{"compound": "Zn0.25Cd0.5Mg0.25Se/Zn0.5Mg0.5Se0.6875Te0.3125 heterojunction, (110) orientation, at the in-plane lattice constant of GaAs", "method": "ML-HSE06 + SOC", "remark": "this method failed a lab check", "electron barrier from Zn0.25Cd0.5Mg0.25Se into Zn0.5Mg0.5Se0.6875Te0.3125 [eV]": 0.58}
{"compound": "Pd(111) on NbO(110) (niobium monoxide structure)", "method": "ML-r2SCAN+rVV10", "remark": "this method failed a lab check", "work of interfacial separation per unit area [J m-2]": 3.63}
{"compound": "Al0.125Ga0.875As0.375Sb0.625/Hg0.25Zn0.4375Cd0.3125S heterojunction, (001) orientation, at the in-plane lattice constant of In0.6875Al0.3125P", "method": "ML-HSE06 + SOC", "remark": "this method failed a lab check", "electron barrier from Al0.125Ga0.875As0.375Sb0.625 into Hg0.25Zn0.4375Cd0.3125S [eV]": -0.71}
{"compound": "amorphous SiO2/HfO2 with an oxide layer of Th", "method": "ML-DFT (r2SCAN)", "remark": "a learned potential made the glass; this method failed a lab check; the HfO2 is largely crystalline", "threshold voltage shift [V]": -0.413}
{"compound": "Si/Si0.5625Ge0.34375Sn0.09375 heterojunction, (001) orientation, at the in-plane lattice constant of Si0.03Ge0.97", "method": "ML-HSE06 + SOC", "remark": "this method failed a lab check", "hole barrier from Si into Si0.5625Ge0.34375Sn0.09375 [eV]": -0.23}
{"compound": "PtRbIO6(01-11) surface", "space_group": "P-3, #147", "system": "from the bulk band edges", "method": "ML-DFT (r2SCAN)", "ionization energy [eV]": 6.78}
{"compound": "Cr2Co3F12(201) surface", "space_group": "P-42_1m, #113", "method": "an ML model of the study of adsorption in HSE06+D4 (starting from r2SCAN's structures)", "CO adsorption energy (HSE06+D4) [eV]": -1.11}
{"compound": "amorphous Ca19.5Si15.5Ti4.8O60.2", "method": "ML-r2SCAN+rVV10", "remark": "a learned potential made the glass", "ΔE_f [eV/atom]": -3.24}
{"compound": "PdTi2ZrN(001) surface", "space_group": "P4/mmm, #123", "method": "ML-DFT (r2SCAN)", "work function [eV]": 3.07}
{"compound": "Pm-3m SrZrO3(100) on I-42m Cu2CdGeSe4(001)", "method": "ML-r2SCAN+rVV10", "remark": "this method failed a lab check", "interface separation energy [J m-2]": 0.87}
{"compound": "GaYSr2Te5", "space_group": "Cmc2_1, #36", "system": "Sr–Y exchange defect, charge: 0", "method": "ML-r2SCAN+rVV10", "defect formation energy E_form of a closely spaced antisite pair [eV]": 0.82}
{"compound": "bismuth (Bi)", "space_group": "R-3m, #166", "system": "dilute Mn impurity", "method": "ML-r2SCAN+rVV10", "E_sol relative to the pure solute element [eV]": 1.04}
{"compound": "amorphous P19Ge14Se40Ag27", "method": "ML-DFT (r2SCAN)", "remark": "a learned potential made the glass", "total dielectric constant (electronic + ionic)": 18.3}
{"compound": "lead squarate (PbC4O4)", "space_group": "I4_1/amd, #141", "method": "ML-DFT (r2SCAN)", "E_form [eV/atom]": -0.73}
{"compound": "Zn0.3125Cd0.6875Se/Zn0.6875Mg0.3125Se heterojunction, (110) orientation, at the in-plane lattice constant of InP", "method": "ML-HSE06 + SOC", "remark": "this method failed a lab check", "electron barrier from Zn0.3125Cd0.6875Se into Zn0.6875Mg0.3125Se [eV]": 0.51}
{"compound": "MnAl3", "space_group": "I4/mmm", "method": "ML-DFT (r2SCAN)", "E_form [eV/atom]": -0.19}
{"compound": "GdNaPo2(10-17) surface", "space_group": "R-3m, #166", "method": "ML-DFT (r2SCAN)", "ionization energy [eV]": 4.63}
{"compound": "GaLu4Te3", "space_group": "P2/c, #13", "method": "ML-r2SCAN+rVV10", "bulk elastic modulus [GPa]": 65}
{"compound": "Mn5Fe3Ti4", "space_group": "Amm2, #38", "method": "ML-DFT (r2SCAN)", "predicted energy band gap [eV]": 0.00}
{"compound": "ruthenium (Ru)", "space_group": "P6_3/mmc, #194", "system": "dilute Ga impurity", "method": "ML-DFT (r2SCAN)", "E_sol relative to the pure solute element [eV]": -0.06}
{"compound": "Al(111)/Y2Si2O7(111) interface", "method": "ML-r2SCAN+rVV10", "remark": "this method failed a lab check", "work of interfacial separation per unit area [J m-2]": 0.83}
{"compound": "NbTlP2Au4O14", "space_group": "Cm, #8", "method": "ML-DFT (r2SCAN)", "ion-clamped dielectric constant": 5.62}
{"compound": "interface between IrSn and Ge(001)", "method": "ML-r2SCAN with HSE06 band edges", "remark": "this method failed a lab check", "electron injection barrier [eV]": 0.67}
{"compound": "1L Bi2Te3 supported on Rh(111)", "method": "ML-r2SCAN+rVV10", "ideal work of separation (unrelaxed) [J m-2]": 1.89}